Q: What does ML-r2SCAN give for Zr6BeNi2Ge3 in Cmmm?
A: The minimum Drude plasma frequency over polarization directions is 1.98 eV.

Q: What does ML-r2SCAN+U give for NiK2GeO4 in Cmc2_1?
A: The predicted minimum direct band gap is 3.02 eV.